Q: What does ML-HSE give for C3H9AlCl3P (space group P21/m, No. 11)?
A: The predicted electronic band gap is 6.80 eV.

Task: estimate the ML-DD-RSH-CAM with spin-orbit coupling result for ordered GaSb0.75As0.25 (space group C2, No. 5).
Answer: predicted electronic band gap 0.72 eV